Neural-network predictions for materials that may not exist.

compound; symmetry; functional; ρ(300 K) [μΩ cm]
Ir2S; P-3m1; ML-r²SCAN; 11.0
TaSn2TeSe; Pnma; ML-r²SCAN; 79
Y5Ir3; P6_3/mcm; ML-r²SCAN; 120
Mg5Ti5Zn10Ir12Pd8; P4/mmm; ML-r²SCAN; 13.9
SiSb7; P-43m; ML-r²SCAN; 43.5
MgCdAl; Cmcm; ML-r²SCAN; 8.3
Y2Cu5Au5; C2/m; ML-r²SCAN; 17.1
Hf3ScCr8; Pmmn; ML-r²SCAN; 69
Zr6N; P-31m; ML-r²SCAN; 91
Sc4ZrN5; I4/mmm; ML-r²SCAN; 17.8
Er3Pd3Cu; Cmcm; ML-r²SCAN; 32.8
LaNbRu; P4/nmm; ML-r²SCAN; 51
BaSr2Ge6Pd5; C2/m; ML-r²SCAN; 53
CaSeNi; P2_1/m; ML-r²SCAN; 57
Ti2Mn5Re3Ge10; Cm; ML-r²SCAN; 155
Ti3CrIr2; Cmmm; ML-GGA-PBEsol; 14.4